Estimated by a model fitted to DFT

Within ML-HSE06, Ag on Si's site next to P on Si's site in Si-I (remark: shallow levels aren't counted) is found to have a thermodynamic +1/0 level above the valence band of 0.31 eV.
Within surrogate HSE06, the nearest-neighbour configuration of Ge at a site normally held by Si and Br at a site normally held by O in α-quartz SiO2 (remark: shallow levels aren't counted) is found to have a position of the +1/0 level above the VBM of 4.89 eV.
Within surrogate HSE06, the 1NN complex of P at a site normally held by C with an extra Na atom between lattice sites in diamond (remark: shallow levels aren't counted) is found to have a transition level for 0/-1 relative to the VBM of 4.95 eV.
Be on Ga's site next to C on P's site in zinc-blende GaP was studied in ML-HSE06 (remark: shallow levels aren't counted), where its location of ε(-1/-2) above the valence band edge equals 0.18 eV.
Within estimated HSE06, a vacancy of Be next to interstitial Na in wurtzite BeO (space group P63mc) (remark: shallow levels aren't counted) is found to have a E(0/-1) − E_VBM of 1.68 eV.
Within surrogate HSE06, a Nb atom occupying a Hf site next to Ti substituting for Hf in polar orthorhombic HfO2 (remark: shallow levels aren't counted) is found to have a ε(0/-1) referenced to the valence band edge of 3.99 eV.
A nearest-neighbor pair of a Lu_La substitution and a B_La substitution in hexagonal La2O3 was studied in surrogate HSE06 (remark: shallow levels aren't counted), where its transition level above valence band (+2/+1) equals 0.63 eV.
One Mn atom in place of a host Mg atom next to one Mn atom in place of a host Mg atom in rock-salt MgO was studied in ML-predicted HSE06 (remark: shallow levels aren't counted), where its transition level for 0/-1 relative to the VBM equals 5.65 eV.
The first-neighbour pair formed by H at an interstitial site and Fe substituting for Cu in cuprite Cu2O was studied in estimated HSE06 (remark: shallow levels aren't counted), where its position of the +1/0 level above the VBM equals 0.63 eV.
Within ML-predicted HSE06, one Ti atom in place of a host Si atom immediately neighbouring the Si_N substitutional defect in Si2N2O (space group Cmc21) (remark: shallow levels aren't counted) is found to have a ε(+2/+1) referenced to the valence band edge of 1.32 eV.
Within ML-HSE06, a complex of potassium replacing an aluminum atom and a hydrogen atom at an interstitial site in wurtzite AlN (remark: shallow levels aren't counted) is found to have a transition level above valence band (+1/0) of 1.13 eV.
Ag on C's site next to Se on Si's site in 3C-SiC was studied in surrogate HSE06 (remark: shallow levels aren't counted), where its ε(+1/0) above the valence band maximum equals 0.9 eV.